# Properties predicted by machine learning for materials that may not exist (not simulated directly)

[ML-HSE06 hybrid DFT] Sc16Si4Te9Se3 (P6mm): predicted bandgap = 0.00 eV
[ML-r2SCAN+rVV10] (ZnO)0.835(WO3)0.134(In2O3)0.031 glass (remark: a learned potential made the glass): per-atom formation energy = -1.73 eV per atom
[ML-r2SCAN meta-GGA] CrAg2PS4(11-1) slab (C2/c): ionization potential (IP) = 5.38 eV
[ML-HSE06 hybrid DFT] CsSnGeSiSb3 (C2/m): predicted bandgap = 1.28 eV
[ML-r2SCAN meta-GGA] TaW5Mo4 (P4/mmm), (112) surface: surface formation energy = 3.49 J/m2
[ML-r2SCAN meta-GGA] LaC2(111) slab (C2/c): surface formation energy = 0.74 J/m2
[ML-BEEF-vdW, on RPBE's structures] NiPt3Au4 (I4/mmm), (101) surface: BEEF-vdW oxygen adsorption energy E_ads = 1.21 eV
[ML-r2SCAN meta-GGA] AgNb(PO4)2 (C2/m): electron effective mass = 1.76 m0